Surrogate-model predictions for known or invented materials:

ML-r2SCAN run on SrHgSiS4 (Pnn2) finished: hole mass = 1.34 m_e
ML-r2SCAN+rVV10 run on PH4F·PH3 (Pca2_1) finished: hole mass = 3.12 m_e